Machine-learning estimates, not calculations

When Al substituting for Si neighboring F substituting for C in 4H-carborundum [P63mc] is calculated with estimated HSE (remark: shallow levels aren't counted), the ε(0/+2) − Ev is 1.56 eV.